- Hf4C3N(110) surface (Pm-3m, No. 221): ML-r2SCAN vacuum work function 3.32 eV
- Rb2AgZn7 (P-4m2), (102) surface: ML-r2SCAN surface energy γ 0.50 J/m^2
- Zn2SiO4 (R-3): ML-r2SCAN+rVV10 modulus of elasticity in shear 34.1 GPa
- Si0.49Y0.45Hf0.06OxNy glass (N/(N+O) = 0.13): ML-r2SCAN (remark: a learned potential made the glass) estimated bandgap with tail states 3.86 eV
- ZrGe on CdZnTe2(110): ML-r2SCAN interfacial energy γ 0.70 J/m^2
- Ra3SbN (P63/mmc), C on N's site: ML-r2SCAN+rVV10 with HSE06 band edges (remark: further charges may be stable) E(-1/0) - E_VBM 0.89 eV
- Hf2ZrNb8O18 (P1, No. 1): ML-HSE06 estimated band gap Eg 1.59 eV
- glassy Pt33Si11W56: ML-r2SCAN (remark: a learned potential made the glass) formation energy 0.03 eV atom⁻¹
- amorphous Zr51Hf26La12Ta11 oxide: ML-r2SCAN+rVV10 (remark: a learned potential made the glass) mass per unit volume 6.94 g cm⁻³
- Pt2MnPd5B2 (P4/mbm, No. 127): ML-r2SCAN bare plasma frequency ωpl 4.09 eV
- AlAs (110) on a BeGeN2 (100) [Pna21] substrate: ML-r2SCAN+rVV10 with HSE06 band edges VBM of AlAs relative to BeGeN2 1.37 eV
- LaTa2SnC (P4/mmm, No. 123): ML-r2SCAN modulus of elasticity in shear 72 GPa
- AlGaSb (Al fraction 0.4375)/GaSb heterojunction (substrate: GaAs0.3125Sb0.6875(001)): ML-HSE06 with spin–orbit coupling (remark: this method failed a lab check) VBM of Al0.4375Ga0.5625Sb relative to GaSb -0.19 eV
- CrMo (P21/m, No. 11): ML-r2SCAN incompressibility 186 GPa
- In0.75Al0.12W0.08Sn0.05O1.645 glass: ML-r2SCAN (remark: a learned potential made the glass) static dielectric constant 16.0
- 3C-SiC (001)–Ni3Si interface: ML-r2SCAN with HSE06 band edges (remark: this method failed a lab check) Schottky barrier height for electrons 0.64 eV
- MgSc6Mn(AsSe4)8 (I-42m), neutral Se vacancy, Se-rich: ML-r2SCAN E_f 0.51 eV
- HfNF(0001) surface (R-3m, No. 166): ML-r2SCAN+rVV10 ionisation energy 5.98 eV
- amorphous SiO2/HfO2 with an oxide layer of 75% Zr and 25% P: ML-r2SCAN (remark: a learned potential made the glass; this method failed a lab check; the HfO2 is largely crystalline) ΔVth -0.179 V
- Y3PbN (Pm-3m): ML-r2SCAN, quasi-harmonic to first order direction-averaged linear expansion coefficient αL(300 K) computed with the r2SCAN functional 11.2 10⁻⁶/K
- a-Al2O3/Al3Ir interface: ML-r2SCAN (remark: a learned potential made the glass) work of separation W_sep without relaxation 1.78 J/m^2
- BaCa5Au6 (Fm-3m, No. 225): ML-r2SCAN modulus of elasticity in shear 18.9 GPa
- SrGa2Te4 (010)/Bi4Si3O12 (110) stack: ML-r2SCAN+rVV10 (remark: this method failed a lab check) W_sep 0.61 J/m^2
- Bi3FeO7(10-1) surface (P21, No. 4): ML-r2SCAN ionisation energy 5.02 eV
- HfCoBi (F-43m), O on Bi's site, in the growth that favours it most: ML-r2SCAN with HSE06 band edges (remark: further charges may be stable) defect formation energy with EF halfway between the VBM and CBM 6.06 eV
- Y2MnNiAl4(102) surface (Amm2, No. 38): ML-r2SCAN+rVV10 surface energy γ 1.66 J/m^2
- HfBa (Fm-3m, No. 225): ML-r2SCAN ΔEf 0.26 eV atom⁻¹
- GaN (000-1)–V3Sn interface: ML-r2SCAN with HSE06 band edges (remark: this method failed a lab check) Schottky barrier height for electrons 0.83 eV
- amorphous Fe62Nb27Hf11 oxide: ML-r2SCAN+rVV10 (remark: a learned potential made the glass) Young's modulus E 96 GPa
- BaHfV2O8 (P-3m1, No. 164), Hf and V on each other's sites, charge: 0: ML-r2SCAN antisite pair formation energy (nearby sites) 2.79 eV
- Zn4Mo2S5O5 (P-1, No. 2): ML-r2SCAN effective mass of holes 1.89 m0
- Pd3PTe4 (I-42m, No. 121): ML-r2SCAN+rVV10 ΔEf -0.19 eV atom⁻¹